Machine-learning estimates for real and hypothetical materials (not calculations):

We ran ML-r²SCAN+rVV10 on Cs₂GeSe₂ (Immm) and found that its estimated derivative of the band gap with respect to ln V is 0.30 eV.

When KNiS₄Sb (P4₂/mnm) is calculated with ML-r²SCAN+rVV10, the estimated derivative of the band gap with respect to ln V is 1.04 eV.

When SrKSeF (Cmme) is calculated with ML-DFT-r2SCAN, the estimated derivative of the band gap with respect to ln V is -3.52 eV.

When Ca₃Ga₄S₉ (Cmm2) is calculated with ML-DFT-r2SCAN, the estimated derivative of the band gap with respect to ln V is -0.85 eV.

When Li2Ni19Si6O32 (C2/m) is calculated with ML-DFT-r2SCAN, the estimated derivative of the band gap with respect to ln V is -0.71 eV.

We ran ML-r²SCAN+rVV10 on GeIn₂Se (I4̄2d) and found that its estimated derivative of the band gap with respect to ln V is -4.65 eV.

We ran ML-r²SCAN+U on BiFeO₆ScZn (Pc) and found that its estimated derivative of the band gap with respect to ln V is 0.82 eV.

When Zr2MoO6 (C2/m) is calculated with ML-DFT-r2SCAN, the estimated derivative of the band gap with respect to ln V is 0.18 eV.

When AuOSeY (P4/nmm) is calculated with ML-DFT-r2SCAN, the estimated derivative of the band gap with respect to ln V is -2.57 eV.

We ran ML-r²SCAN+rVV10 on BiSbSe2 (Pnma) and found that its estimated derivative of the band gap with respect to ln V is 1.50 eV.

When Ba3Sr3Ho4O12 (P321) is calculated with ML-r²SCAN+U (remark: 4f levels left out), the estimated derivative of the band gap with respect to ln V is -0.83 eV.

We ran ML-r²SCAN+U on Mn₂O₇PSm (Cm) (remark: 4f levels left out) and found that its estimated derivative of the band gap with respect to ln V is 0.02 eV.

When Ca₂FeGaO₆ (Cmc2₁) is calculated with ML-r²SCAN+U, the estimated derivative of the band gap with respect to ln V is -0.91 eV.

When Se₈Si₃Sr₂ (P2₁) is calculated with ML-DFT-r2SCAN, the estimated derivative of the band gap with respect to ln V is 1.61 eV.

When Ca₃Ge₂N₆Sr₂ (C2/c) is calculated with ML-DFT-r2SCAN, the estimated derivative of the band gap with respect to ln V is -4.51 eV.

We ran ML-DFT-r2SCAN on ordered Ba₀.₅Sr₁.₅Sn (Pmc2₁) and found that its estimated derivative of the band gap with respect to ln V is 1.24 eV.